Tm3GaSe2 (space group Immm) by ML-HSE06 (remark: 4f levels left out) -> predicted E_gap 0.00 eV
stack of two TaRuS4 monolayers by ML-r2SCAN+rVV10 (remark: this method failed a lab check) -> W_sep 0.364 J/m^2
Bi3FeW2O12 (space group C2/c) by ML-HSE06 -> predicted E_gap 3.42 eV
amorphous SiO2/HfO2 with a mixed-oxide dipole layer (75% Ce, 25% Ge) by ML-r²SCAN (remark: a learned potential made the glass; this method failed a lab check; the HfO2 is largely crystalline) -> ΔVth -0.467 V
Pt3Sn (111)/CaSnO3 (001) interface by ML-r2SCAN+rVV10 with HSE06 band edges -> n-type Schottky barrier 1.31 eV
BaMgSiS4 (space group P2_1/m) by ML-r²SCAN -> mh* 1.06 m_0
Sr2CdP2 (space group Ibam), (010) surface by ML-r2SCAN+rVV10 -> surface formation energy 0.68 J/m^2
SrBiOsO6 (space group P-31c) by ML-HSE06 -> predicted E_gap 1.22 eV
K2Li4AsP (space group Pmm2), temperature: 300 by ML-r²SCAN -> directionally averaged lattice thermal conductivity κl at room temperature for a monoisotopic composition (Peierls–Boltzmann equation, r2SCAN) 1.91 W/m-K
TiAl2O(CaO3)2 (space group R-3c), at 300 K by ML-r²SCAN -> lattice thermal conductivity κl in the absence of isotopic disorder 3.9 W/m-K
LiCuMgSe2 (space group P3m1), vacant Cu site by ML-HSE06 (remark: further charges may be stable) -> charge-state transition level (0/-) referenced to the VBM 0.06 eV
TiTa3 (space group Fm-3m), one titanium and one tantalum atom with their lattice sites swapped, charge: 0 by ML-r²SCAN -> ΔE for site exchange of a nearby atom pair -0.16 eV
non-crystalline Ga12Ge32Si16Te40 (at.%) by ML-HSE06 (remark: a learned potential made the glass) -> predicted electronic gap not counting tail states 1.48 eV
non-crystalline Si0.77Ta0.14Ti0.09O1.53N0.36 by ML-r²SCAN (remark: a learned potential made the glass) -> E_form -2.51 eV/atom
non-crystalline Si0.97B0.03O1.47N0.34 by ML-r2SCAN+rVV10 (remark: a learned potential made the glass) -> elastic modulus (E) 93 GPa
CaTi4(VO4)6 (space group R-3), neutral vacant Ca site, μ_Ca at the Ca-rich limit by ML-r²SCAN -> E_form 10.59 eV
non-crystalline (ZnO)0.61(SnO2)0.246(In2O3)0.07(GeO2)0.075 by ML-r2SCAN+rVV10 (remark: a learned potential made the glass) -> volumetric mass density 6.03 g/cm³
ZnSc4Hf(TaO4)6 (space group Imm2) by ML-r²SCAN -> formation enthalpy -3.32 eV/atom
ZrN (100)–1L-SnS2 interface by ML-r2SCAN+rVV10 with HSE06 band edges (remark: this method failed a lab check) -> n-type Schottky barrier 0.18 eV
MgMoF6 (space group P-31c) by ML-r2SCAN+U (remark: without LO-TO splitting) -> maximum zone-center phonon frequency (no LO-TO splitting) 662 cm-1
fcc Al, dilute solid solution of gallium by ML-r²SCAN -> heat of solution with respect to the pure elemental solute 0.30 eV
Ba3SrSb2O9 (space group C2/c) by ML-r²SCAN (remark: without LO-TO splitting) -> maximum zone-center phonon frequency (no LO-TO splitting) 751 cm-1
Cs2SnGeP2 (space group P3m1) by ML-r2SCAN+rVV10 -> mh* 0.56 m_0
hexagonal PtSb (10-10)/cubic ZnSe (110) stack by ML-r2SCAN+rVV10 (remark: this method failed a lab check) -> ideal work of separation 0.45 J/m^2